## P6_3/mmc Ru(10-11)/P4_2/mnm TiO2(100) interface
ML-r2SCAN+rVV10 results
remark: this method failed a lab check
ideal work of separation: 1.6 J/m2

## LiCuMgSiS4 (I-4), paired Si-on-Li and Li-on-Si antisites, charge: 0
ML-r²SCAN results
swap energy ΔE_swap for two nearby atoms: 3.2 eV

## Ca4MgSi2N6 (Fddd), lithium substituting for calcium, in the growth that favours it most
ML-r2SCAN with HSE06 band edges results
remark: further charges may be stable
defect formation energy E^f for a mid-gap Fermi level: 0.5 eV

## Al3MoN29 (I-4m2)
ML-r²SCAN results
shear modulus μ: 9 GPa

## MgHg2S3 (Imm2), palladium substituting for magnesium
ML-HSE results
remark: further charges may be stable
E(0/+1) - E_VBM: 0.5 eV

## Ni2IrInB (P4/mmm)
ML-r²SCAN results
estimated band gap Eg: 0.0 eV

## CsNiCl3 (C2/c)
ML-r2SCAN+U+rVV10 and HSE06 results
ε(0): 5.6

## Ba3Sc2TeO9 (P63mc), (10-10) surface
ML-r²SCAN results
E_vac − E_VBM: 4.5 eV